Estimates from a network trained on simulations for materials that may not exist (not first-principles results).

MgSb<sub>4</sub>Zn [P2<sub>1</sub>/c, #14], magnesium vacancy migration, path: the easiest by ML-HSE06 on a learned potential's paths -> E<sub>mig</sub> 1.16 eV
B<sub>7</sub>Hf<sub>3</sub>N<sub>25</sub>Zn<sub>21</sub> [P6<sub>3</sub>/mmc, #194], zinc vacancy migration, ion charge: 2, path: the easiest by ML-r²SCAN on a learned potential's paths -> E<sub>mig</sub> 1.17 eV
O<sub>4</sub>SeTe [Pbam, #55], oxygen vacancy migration, ion charge: 2, path: the easiest by ML-HSE06 on a learned potential's paths -> E<sub>mig</sub> 0.55 eV
Al<sub>3</sub>O<sub>4</sub> [Fd-3m, #227], oxygen vacancy migration, path: the easiest by ML-r²SCAN on a learned potential's paths -> E<sub>mig</sub> 1.88 eV
PtSr<sub>12</sub>Ti<sub>5</sub> [Pmm2, #25], migration of the strontium interstitial, path: the easiest by ML-r²SCAN+rVV10 on a learned potential's paths -> E<sub>mig</sub> 0.27 eV
O<sub>3</sub>RaRu [I4/mcm, #140], oxygen vacancy migration, path: the easiest by ML-r²SCAN on a learned potential's paths -> E<sub>mig</sub> 1.82 eV
Ge<sub>6</sub>La<sub>5</sub> [Cmmm, #65], germanium vacancy migration, path: the easiest by ML-r²SCAN on a learned potential's paths -> E<sub>mig</sub> 0.80 eV
BiMn<sub>3</sub> [P6<sub>3</sub>/mmc, #194], manganese vacancy migration, path: the easiest by ML-r²SCAN on a learned potential's paths -> E<sub>mig</sub> 0.61 eV
PSi [C2/m, #12], migration of the phosphorus interstitial, path: the easiest by ML-HSE06 on a learned potential's paths -> E<sub>mig</sub> 0.44 eV
SrBi2O6 [P-31m], Sr migration by the interstitial mechanism, charge: 2, path: the easiest by ML-HSE06 on a learned potential's paths -> E<sub>mig</sub> 1.06 eV
CoMgO<sub>6</sub>Y<sub>2</sub> [P2<sub>1</sub>/c, #14], oxygen vacancy migration, ion charge: -2, path: the easiest by ML-HSE06 on a learned potential's paths -> E<sub>mig</sub> 0.88 eV
B<sub>6</sub>Cr<sub>20</sub>Mn<sub>3</sub> [Fm-3m, #225], chromium vacancy migration, path: the easiest by ML-r²SCAN on a learned potential's paths -> E<sub>mig</sub> 1.85 eV
O<sub>16</sub>Sr<sub>2</sub>Ti<sub>7</sub> [R-3, #148], strontium vacancy migration, ion charge: 2, path: the easiest by ML-r²SCAN on a learned potential's paths -> E<sub>mig</sub> 1.31 eV
Bi<sub>4</sub>GeTiZn<sub>2</sub> [I-4, #82], zinc vacancy migration, ion charge: 2, path: the easiest by ML-r²SCAN on a learned potential's paths -> E<sub>mig</sub> 0.80 eV
Al<sub>4</sub>Ga<sub>2</sub>O<sub>9</sub> [P-3c1, #165], oxygen vacancy migration, ion charge: -2, path: the easiest by ML-HSE06 on a learned potential's paths -> E<sub>mig</sub> 1.73 eV
Ba<sub>5</sub>O<sub>6</sub>Ra [C2/m, #12], oxygen vacancy migration, ion charge: -2, path: the easiest by ML-r²SCAN on a learned potential's paths -> E<sub>mig</sub> 0.78 eV